MoB/Si(100) Schottky junction by ML-r²SCAN with HSE06 band edges (remark: this method failed a lab check) -> n-type SBH 0.57 eV
triclinic Mn2TaZr2LaO12 [P-1] by ML-r²SCAN+U -> effective mass (holes) 4.5 m0
tetragonal Sn2Au5Sr2 [P4/mmm] by ML-r²SCAN -> estimated band gap E_g 0.00 eV
cubic Cd8S7Se [F-43m], Cd_{i} migration, ion charge: 2, path: the easiest by ML-r²SCAN+rVV10 on a learned potential's paths -> migration barrier 0.61 eV